Within ML-r2SCAN with HSE06's shift, melt-quenched amorphous HfO2-Y2O3-Ta2O5-Al2O3 (21.8 mol% Y2O3, 10.6 mol% Ta2O5 and 8.5 mol% Al2O3, balance HfO2) (remark: a learned potential made the glass; this method failed a lab check) is found to have an estimated optical band gap (Tauc) of 5.14 eV.

melt-quenched amorphous Se64Ge27P5S4 was studied in ML-r2SCAN with HSE06's shift (remark: a learned potential made the glass; this method failed a lab check), where its estimated optical band gap (Tauc) equals 1.70 eV.

Within ML-r2SCAN with HSE06's shift, amorphous W66Si34 oxide (remark: a learned potential made the glass; this method failed a lab check) is found to have an estimated optical band gap (Tauc) of 4.16 eV.

Within ML-r2SCAN with HSE06's shift, melt-quenched amorphous Si0.81Ge0.19O2 (remark: a learned potential made the glass; this method failed a lab check) is found to have an estimated optical band gap (Tauc) of 6.22 eV.

Within ML-r2SCAN with HSE06's shift, amorphous Sb3Sr88S9 (remark: a learned potential made the glass; this method failed a lab check) is found to have an estimated optical band gap (Tauc) of 1.96 eV.

Within ML-r2SCAN with HSE06's shift, amorphous Ge41Sb38Te21 (remark: a learned potential made the glass; this method failed a lab check) is found to have an estimated optical band gap (Tauc) of 0.27 eV.

melt-quenched amorphous As55Te45 was studied in ML-r2SCAN with HSE06's shift (remark: a learned potential made the glass; this method failed a lab check), where its estimated optical band gap (Tauc) equals 0.68 eV.

melt-quenched amorphous Ti0.89Sc0.11O0.87N0.71 was studied in ML-r2SCAN with HSE06's shift (remark: a learned potential made the glass; this method failed a lab check), where its estimated optical band gap (Tauc) equals 2.97 eV.